Estimates, from a fitted model

# ML-estimated static permittivity; ML-estimated bandgap [eV]; ML-estimated polycrystalline Young's modulus [GPa]; ML-estimated Debye temperature [kelvins]
Sr(HO)2 = 8.1 6.17 48.4 337
Y0.99Ca0.01SiO3 = 9.8 6.46 170 541
monoclinic Zn1.8Co0.2Te3O8 (No. 15) = 14.6 3.34 56 263
monoclinic MoS2N3Cl7O (No. 7) = 5.7 2.33 15.0 170
NiBa2Ge2O7 = 9.0 4.14 95 362
Y3Al3In2O12 (Ia-3d) = 11.5 4.97 225 588
GdTi2NaO6 = 131 3.39 228 561
SrAl12O19 (strontium hexaluminate) = 11.2 7.58 302 856
La2Ho8BaS16 = 17.9 2.25 90 283
orthorhombic TaDyGeO6 (No. 62) = 20.3 4.32 197 455
BiNb0.97Ta0.03Cu0.007V0.006O4.022 = 56 3.07 113 329
HoCd2O5 (Pbam) = 13.7 2.94 121 346
TiTaNdSe6 = 38.2 0.31 59 210
HfRb2SO6 = 11.9 5.81 102 367
Ca0.36Mg1.44Fe0.22SO4 = 6.7 3.53 91 482
BeSr2Si2O7 = 7.9 7.34 142 554
Fe0.4Co0.6TiO3 = 21.5 1.71 175 533
Ta2Ag2BaS7 = 47.8 1.24 70 233
orthorhombic BaEr2Cu0.8Mn0.2O5 (No. 62) = 17.7 2.15 167 382
tetragonal Sr0.02Ca0.98Na2V4O12 (No. 125) = 7.9 2.93 64 393
MgZr2ZnO6 = 19.5 5.24 215 541
Mg0.5Ni0.5O = 9.9 4.09 268 735
AlZnAsO = 13.4 1.97 109 363
Cr0.08Bi1.92S3 (Pnma) = 72 1.10 48.9 193
rhombohedral EuKO2 (No. 166) = 12.5 3.49 105 335
ZnCaO2 = 13.7 4.38 152 488
LiSiBiO4 = 16.5 4.04 105 393
tetragonal CaBa2Ge2O7 (No. 113) = 10.0 5.15 94 363
Ba0.2Sr1.8DyNbCe0.018O6.04 = 30.2 3.83 184 441
BaGeN2 = 16.2 3.27 112 344
KCr4LaO14 = 8.8 2.08 37.0 280
La2Ti0.85Zr1.15Se7 = 33.2 0.48 76 238